* amorphous As27S27Te46: ML-r²SCAN+rVV10 (remark: a learned potential made the glass) gravimetric density 4.7 g/cm³
* Ge0.39Ti0.33Si0.2Nb0.08O2.04 glass: ML-r²SCAN+rVV10 (remark: a learned potential made the glass) gravimetric density 3.4 g/cm³
* Ge0.31Ag0.28Te0.23S0.18 glass: ML-r²SCAN+rVV10 (remark: a learned potential made the glass) gravimetric density 6.0 g/cm³
* In0.66Zn0.19Ga0.1Sn0.05O1.43 glass: ML-r²SCAN+rVV10 (remark: a learned potential made the glass) gravimetric density 6.6 g/cm³